Rough figures, taken from calculations and perturbed at random

Calculations on carbon on the gallium site adjacent to carbon on the nitrogen site (C_Ga–C_N) in wurtzite gallium mononitride (No. 186) with approximate hybrid DFT (HSE06) (remark: the host may rearrange around C_Ga–C_N(+4); C_Ga–C_N(+4) may not be converged; the host may rearrange around C_Ga–C_N(+3)) yield a transition level above valence band (+4/+3) of 0.55 eV. Calculations on carbon on the oxygen site adjacent to lanthanum on the hafnium site (C_O–La_Hf) in monoclinic hafnium(IV) oxide with approximate hybrid DFT (HSE06) yield a transition level above valence band (+3/+2) of 2.57 eV. Calculations on substitutional sulfur adjacent to substitutional sulfur (S_C–S_C) in cubic diamond (carbon) with approximate hybrid DFT (HSE06) yield a transition level above valence band (-1/-2) of 5.01 eV. Calculations on boron on the aluminum site adjacent to carbon on the nitrogen site (B_Al–C_N) in wurtzite aluminium nitride (No. 186) with approximate hybrid DFT (HSE06) (remark: B_Al–C_N(+3) has rearranged away from the named sites) yield a transition level above valence band (+3/+2) of 1.03 eV. With approximate hybrid DFT (HSE06), we obtain for Si on Hf's site next to interstitial H in HfSiO4 (I41/amd) a transition level above valence band (+2/+1) of 0.27 eV. With approximate hybrid DFT (HSE06), we obtain for magnesium on the hafnium site adjacent to nitrogen on the oxygen site (Mg_Hf–N_O) in ordered Hf0.5Zr0.5O2 (No. 7) (alloy with ordered site occupancy) a transition level above valence band (+3/+2) of 1.41 eV. With approximate hybrid DFT (HSE06), we obtain for a missing nitrogen atom adjacent to interstitial hydrogen (V_N–H_i) in c-boron nitride (remark: v_N–H_i(-1) can rearrange into a lower defect; v_N–H_i can rearrange into a lower defect) a transition level above valence band (0/-1) of 4.79 eV. Calculations on Zr vacancy in monoclinic ZrO2 (P21/c) with approximate hybrid DFT (HSE06) (remark: the host may rearrange around v_Zr(0); the host may rearrange around v_Zr(-1); v_Zr can rearrange into a lower defect) yield a transition level above valence band (0/-1) of 2.34 eV. With approximate hybrid DFT (HSE06), we obtain for interstitial lithium (Li_i) in α-quartz silicon(IV) oxide (No. 154) (remark: the host may rearrange around Li_i(-1)) a transition level above valence band (+1/-1) of 7.1 eV. Calculations on silicon on the aluminum site adjacent to a missing oxygen atom (Si_Al–V_O) in theta-aluminum(III) oxide with approximate hybrid DFT (HSE06) yield a transition level above valence band (+1/0) of 5.68 eV. Calculations on calcium on the gallium site adjacent to nitrogen on the oxygen site (Ca_Ga–N_O) in β-gallium sesquioxide (No. 12) with approximate hybrid DFT (HSE06) (remark: Ca_Ga–N_O(+1) has rearranged away from the named sites; the host may rearrange around Ca_Ga–N_O(+1)) yield a transition level above valence band (+3/+1) of 1 eV. With approximate hybrid DFT (HSE06), we obtain for substitutional carbon adjacent to substitutional sulfur (C_Si–S_Si) in diamond cubic elemental silicon a transition level above valence band (+1/0) of 0.1 eV. Calculations on silicon on the aluminum site adjacent to a missing lanthanum atom (Si_Al–V_La) in rhombohedral lanthanum aluminium oxide with approximate hybrid DFT (HSE06) (remark: the host may rearrange around Si_Al–v_La(+1); the host may rearrange around Si_Al–v_La(0)) yield a transition level above valence band (+1/0) of 0.34 eV. With approximate hybrid DFT (HSE06), we obtain for the antimony–vacancy pair (Sb_Ge–V_Ge) in diamond-cubic germanium (No. 227) a transition level above valence band (-1/-2) of 0.48 eV. Calculations on titanium on the silicon site adjacent to a missing nitrogen atom (Ti_Si–V_N) in β-trisilicon tetranitride with approximate hybrid DFT (HSE06) yield a transition level above valence band (-2/-3) of 6.02 eV. With approximate hybrid DFT (HSE06), we obtain for zinc on the yttrium site (Zn_Y) in C-type yttrium sesquioxide (remark: some electrons of Zn_Y(-3) may be the host's own) a transition level above valence band (-1/-3) of 5.09 eV.